Calculated results with some random noise added

| Compound | Space group | System | Method | Remark | Result |
|---|---|---|---|---|---|
| antiferrodistortive SrTiO3 | - | La substituting for Sr adjacent to a Ti monovacancy | approximate HSE06 | sensitive to the host's soft mode; the perfect host can distort, which the reference lacks; the host may rearrange around La_Sr–v_Ti(0); La_Sr–v_Ti can rearrange into a lower defect; the host may rearrange around v_Ti(0); v_Ti can rearrange into a lower defect | pairing energy (neutral pair from neutral constituents, isolated defects minus complex) 2.4 eV |
| β-Si3N4 | P63/m | vacancy of Si next to interstitial O | approximate HSE06 | v_Si–O_i(-1) can rearrange into a lower defect; v_Si–O_i can rearrange into a lower defect; v_Si can rearrange into a lower defect | pairing energy ((V_Si–O_i)′ from V_Si′ + O_i×, isolated defects minus complex) 2.57 eV |
| ferroelectric orthorhombic HfO2 | - | Al substituting for Hf adjacent to F substituting for O | approximate HSE06 | - | pairing energy ((Al_Hf–F_O)• from Al_Hf× + F_O•, isolated defects minus complex) 0.16 eV |
| HfZrO4 | Pc | N on O's site next to W on Hf's site, an ordered alloy | approximate HSE06 | a level of N_O–W_Hf may be missing | pairing energy (EF at midgap, isolated defects minus complex) 1.45 eV |